Neural-network predictions (not simulated directly)

Formula; Space group; Theory; Optical absorption coefficient for vertical transitions at a wavelength of 589 nm [per μm]
NpO2(BrO3); Pna2_1; ML-r2SCAN shifted to the HSE06 gap; 0.0
Cs2Rb4Os3Cl4O8; C222_1; ML-r2SCAN+rVV10 shifted to the HSE06 gap; 0.0
Ba2Al2Se5; Pbca; ML-r2SCAN shifted to the HSE06 gap; 0.0
Rb2Hg2ThS4; C2/m; ML-r2SCAN shifted to the HSE06 gap; 0.4
Zn4As2H2S5O5; Pnnm; ML-r2SCAN+U shifted to the HSE06 gap; 0.0
Sr2C2S; R-3m; ML-r2SCAN+rVV10 shifted to the HSE06 gap; 0.0
C14F8N4Se6; P-1; ML-r2SCAN+rVV10 shifted to the HSE06 gap; 6.8
Pa(SeO4)2F; P-3m1; ML-r2SCAN shifted to the HSE06 gap; 0.0
Bi2Sn2O7; Cc; ML-r2SCAN shifted to the HSE06 gap; 0.0
NaBaScCl6; P-31c; ML-r2SCAN+rVV10 shifted to the HSE06 gap; 0.0
Ra2SrCu2ZnO6; P4/mmm; ML-r2SCAN shifted to the HSE06 gap; 0.0
C13H19ClO4; P2_1; ML-r2SCAN+rVV10 shifted to the HSE06 gap; 0.0
NiGe4O4F6; P1; ML-r2SCAN+U shifted to the HSE06 gap; 0.0
SrB2Se4; Fddd; ML-r2SCAN+rVV10 shifted to the HSE06 gap; 0.0
C10H11NO4; P-1; ML-r2SCAN+rVV10 shifted to the HSE06 gap; 0.0
CsRbTeO4; Pmn2_1; ML-r2SCAN+rVV10 shifted to the HSE06 gap; 0.0
MnF4; P2_1/c; ML-r2SCAN+U+rVV10 shifted to the HSE06 gap; 0.0
Cs3Ba2TaO6; C2/m; ML-r2SCAN+rVV10 shifted to the HSE06 gap; 0.0
VP2O7; P-3m1; ML-r2SCAN+U shifted to the HSE06 gap; 0.0
CsK2HgCl5; P21/c; ML-r2SCAN shifted to the HSE06 gap with spin–orbit coupling; 0.0
ZnNpCl6; C2/m; ML-r2SCAN+rVV10 shifted to the HSE06 gap; 0.0
NaSrGaH6; F-43m; ML-r2SCAN shifted to the HSE06 gap; 0.0
PbMnF4; P4/nmm; ML-r2SCAN+rVV10 shifted to the HSE06 gap; 0.0
Ca3Ti6Zn2CuO18; P2_1/c; ML-r2SCAN shifted to the HSE06 gap; 0.0